Surrogate-model predictions

Formula, Case, Functional, "Binding energy (Ag_Zr′ + Sr_Zr^{×} ⇌ (Ag_Zr-Sr_Zr)′, positive means attraction) [eV]"
monoclinic zirconium dioxide, silver-strontium pair (Ag_Zr–Sr_Zr), ML-HSE06, 1.24